Calculated results with some random noise added

Task: estimate the approximate HSE06 result for the Ge_Al substitutional defect as a nearest neighbour of the Al monovacancy in alpha-Al2O3 (R-3c) (remark: Ge_Al–v_Al can rearrange into a lower defect; v_Al can rearrange into a lower defect).
Answer: fixed-charge binding energy (q = 0) 0.99 eV

Q: What does approximate HSE06 give for the Zr_Hf-V_Hf complex in polar orthorhombic HfO2 (remark: Zr_Hf–v_Hf can rearrange into a lower defect; v_Hf can rearrange into a lower defect)?
A: The association energy for Zr_Hf(0) + v_Hf(-2) → Zr_Hf–v_Hf(-2) is 0.31 eV.

Task: estimate the approximate HSE06 result for an extra, interstitial H atom beside a missing C atom in 4H-SiC.
Answer: equilibrium binding energy at the conduction band's bottom 0.73 eV

Task: estimate the approximate HSE06 result for interstitial H next to interstitial O in baddeleyite (ZrO2).
Answer: association energy for H_i(+1) + O_i(-2) → H_i–O_i(-1) 0.94 eV

Task: estimate the approximate HSE06 result for O on N's site next to P on Si's site in beta-Si3N4 (remark: the host may rearrange around O_N(-1)).
Answer: pair binding energy (O_N(-1) + P_Si(+1) → O_N–P_Si(0)) 3.06 eV

Task: estimate the approximate HSE06 result for the O monovacancy immediately neighbouring one S atom in place of a host O atom in α-quartz SiO2 (P3221) (remark: S_O–v_O(-2) has rearranged away from the named sites; the host may rearrange around S_O–v_O(-2)).
Answer: energy lowering upon pairing, S_O(0) + v_O(-1) + e⁻ → S_O–v_O(-2) 1.1 eV

Task: estimate the approximate HSE06 result for the Si-on-Y substitution paired with substitutional Zr on the Y site at nearest-neighbour distance in bixbyite Y2O3.
Answer: pair binding energy (Si_Y(-1) + Zr_Y(-1) → Si_Y–Zr_Y(-2)) 0.39 eV

Q: What does approximate HSE06 give for N on Ge's site next to interstitial F in germanium?
A: The fixed-charge binding energy (q = 0) is 1.63 eV.